# Learned estimates of DFT results for known or invented materials

ML-r²SCAN+D3 run on amorphous Ge15As15Te70 (remark: a learned potential made the glass) finished: predicted E_g (without band tails) = 1.0 eV
ML-r²SCAN+D3 run on gallium-germanium-selenium-sulfur glass (32 at.% Ga, 8 at.% Ge, 44 at.% Se and 16 at.% S) (remark: a learned potential made the glass) finished: predicted E_g (without band tails) = 2.0 eV